Surrogate-model predictions

| crystal | theory | remark | result |
|---|---|---|---|
| Cmcm CaTi2O4(001) on Pnnm PtGe2(010) | surrogate r2SCAN+rVV10 | - | work per unit area to separate the interface into two free surfaces 1.9 J m-2 |
| cubic Nb3Pt(111) deposited on rhombohedral Bi2GeTe4(0001) | surrogate r2SCAN+rVV10 | this method failed a lab check: work of separation | work per unit area to separate the interface into two free surfaces 2.6 J m-2 |
| cubic PtSn2(111) deposited on rhombohedral Sb2TeSe2(0001) | surrogate r2SCAN+rVV10 | this method failed a lab check: work of separation | work per unit area to separate the interface into two free surfaces 0.4 J m-2 |
| body-centered tetragonal In(110) deposited on cubic ZnSe(110) | surrogate r2SCAN+rVV10 | this method failed a lab check: work of separation | work per unit area to separate the interface into two free surfaces 0.6 J m-2 |
| rock-salt GdSb(100) deposited on orthorhombic Ca2Sn(100) | surrogate r2SCAN+rVV10 | this method failed a lab check: work of separation | work per unit area to separate the interface into two free surfaces 1.2 J m-2 |
| Pm-3m NiAl(110) on F-43m ZnSe(110) | surrogate r2SCAN+rVV10 | this method failed a lab check: work of separation | work per unit area to separate the interface into two free surfaces 0.9 J m-2 |
| orthorhombic HfSi2(021) deposited on orthorhombic Zr2Se(100) | surrogate r2SCAN+rVV10 | - | work per unit area to separate the interface into two free surfaces 2 J m-2 |
| α-BiTaO4(110) deposited on hexagonal AlN(10-10) | surrogate r2SCAN+rVV10 | - | work per unit area to separate the interface into two free surfaces 1.9 J m-2 |
| CuPd(110)/Hf-ended SrHfO3(010) (orthorhombic perovskite structure) | surrogate r2SCAN+rVV10 | this method failed a lab check: a work of adhesion's change between two substrates | reversible work per unit area to separate the interface into two free surfaces 1.4 J m-2 |
| cubic HfPdSn(110) deposited on monoclinic Cu2SnS3(010) | surrogate r2SCAN+rVV10 | - | work per unit area to separate the interface into two free surfaces 2.3 J m-2 |
| tetragonal Ta2Si(112) deposited on α-Ta(110) | surrogate r2SCAN+rVV10 | - | work per unit area to separate the interface into two free surfaces 4.7 J m-2 |
| Sr(111)/NbB(010) (CrB structure) | surrogate r2SCAN+rVV10 | this method has passed no lab check, and failed one on pairs that react | reversible work per unit area to separate the interface into two free surfaces 1.7 J m-2 |
| tetragonal V3B2(110) deposited on orthorhombic Ag2SO4(011) | surrogate r2SCAN+rVV10 | this method failed a lab check: work of separation | work per unit area to separate the interface into two free surfaces 2.6 J m-2 |
| NaCl-type HoS(100) deposited on hexagonal Zr5Si3(10-10) | surrogate r2SCAN+rVV10 | - | work per unit area to separate the interface into two free surfaces 2.1 J m-2 |
| Fm-3m HgPo(100) on Fm-3m PtIn2(110) | surrogate r2SCAN+rVV10 | - | work per unit area to separate the interface into two free surfaces 1.4 J m-2 |
| β-Ta2N(10-10) deposited on monoclinic NbTe2(10-1) | surrogate r2SCAN+rVV10 | - | work per unit area to separate the interface into two free surfaces 1.9 J m-2 |
| tetragonal Ti5Si4(101) deposited on tetragonal Nb3Si2(100) | surrogate r2SCAN+rVV10 | - | work per unit area to separate the interface into two free surfaces 4.1 J m-2 |
| hexagonal AlB2(0001) deposited on trigonal NiTe2(0001) | surrogate r2SCAN+rVV10 | - | work per unit area to separate the interface into two free surfaces 0.8 J m-2 |
| NaCl-type HoN(100) deposited on cubic Ge(111) | surrogate r2SCAN+rVV10 | - | work per unit area to separate the interface into two free surfaces 1.3 J m-2 |
| Ca(001) on HfGeO4(112) (scheelite structure) | surrogate r2SCAN+rVV10 | this method failed a lab check: a work of adhesion's change between two substrates | reversible work per unit area to separate the interface into two free surfaces 2.7 J m-2 |
| pyrochlore Bi2Ru2O7(110) deposited on half-Heusler VFeSb(110) | surrogate r2SCAN+rVV10 | this method failed a lab check: work of separation | work per unit area to separate the interface into two free surfaces 2.7 J m-2 |
| fcc Cu(111) deposited on orthorhombic InI(001) | surrogate r2SCAN+rVV10 | this method failed a lab check: work of separation | work per unit area to separate the interface into two free surfaces 0.8 J m-2 |
| orthorhombic PtSi(100) deposited on orthorhombic BaGeO3(001) | surrogate r2SCAN+rVV10 | this method failed a lab check: work of separation | work per unit area to separate the interface into two free surfaces 1 J m-2 |
| Fm-3m CaF2(110) on F-43m SiC(110) | surrogate r2SCAN+rVV10 | - | work per unit area to separate the interface into two free surfaces 1.2 J m-2 |